Surrogate-model predictions

Crystal	Method	Remark	Work of separation W_sep [J m⁻²]
cubic Ti3AlN(110) with an orthorhombic Ti6Ge5(011) overlayer	ML-r2SCAN+rVV10	-	3.8
Pt3Sn(111) coating on Ti-terminated Ti2AlN(0001) (211 MAX structure)	ML-r2SCAN+rVV10	this method has passed no lab check, and failed one on pairs that react	5.1
trigonal CaMg2Sb2(0001) with a tetragonal Cs2HgO2(101) overlayer	ML-r2SCAN+rVV10	-	0.8
tetragonal MoB(001) with a cubic Co2FeAl(100) overlayer	ML-r2SCAN+rVV10	-	4.9
orthorhombic Rb2PtS2(011) with a cubic V3Ge(100) overlayer	ML-r2SCAN+rVV10	this method failed a lab check: work of separation	1
hexagonal Tc(0001) with a cubic Na(100) overlayer	ML-r2SCAN+rVV10	-	1.4
SiC(110) (F-43m) with a cubic Th(111) overlayer	ML-r2SCAN+rVV10	this method failed a lab check: work of separation	3.3
rhombohedral MgCN2(01-12) with a cubic RbBr(100) overlayer	ML-r2SCAN+rVV10	-	0.4
tetragonal BaAu2O4(101) with an orthorhombic Ti3B4(001) overlayer	ML-r2SCAN+rVV10	this method failed a lab check: work of separation	4.3
hexagonal Y5Ge3(10-10) with a cubic YZn(111) overlayer	ML-r2SCAN+rVV10	-	2.3
I4/mmm Li2CN2(101) on C2/m MgV2O6(001)	ML-r2SCAN+rVV10	-	0.9
tetragonal Ta3B2(110) with an orthorhombic AuSn4(001) overlayer	ML-r2SCAN+rVV10	-	3
P6/mmm TiB2(0001) on Fd-3m PrMg2(111)	ML-r2SCAN+rVV10	-	4.1
rhombohedral GeTe(11-20) with a cubic GaN(100) overlayer	ML-r2SCAN+rVV10	-	2.1
I4/mmm NbPd3(001) on Pm-3m PrCd(110)	ML-r2SCAN+rVV10	-	3.1
orthorhombic ScSi(010) with a cubic TmTl(110) overlayer	ML-r2SCAN+rVV10	-	1.8
cubic Pt(110) with an orthorhombic NiB(111) overlayer	ML-r2SCAN+rVV10	-	4
cubic Na2O(110) with a tetragonal Bi2OS2(001) overlayer	ML-r2SCAN+rVV10	-	0.6
tetragonal BaAu2O4(110) with a cubic TiN(100) overlayer	ML-r2SCAN+rVV10	this method failed a lab check: work of separation	2
Mg(0001) on Y-ended YB2(11−21) (aluminium diboride structure)	ML-r2SCAN+rVV10	this method has passed no lab check, and failed one on pairs that react	1.3
orthorhombic ScAlN2(110) [wurtzite (10-10)] with a cubic Co2MnGe(110) overlayer	ML-r2SCAN+rVV10	this method failed a lab check: work of separation	2.2
cubic CoSi(100) with a cubic Ti3AlN(110) overlayer	ML-r2SCAN+rVV10	-	4
tetragonal NiF2(110) with a rhombohedral In6WO12(12-3-1) overlayer	ML-r2SCAN+rVV10	-	1.1
cubic Ti2C(110) with a hexagonal Ho(0001) overlayer	ML-r2SCAN+rVV10	-	3.6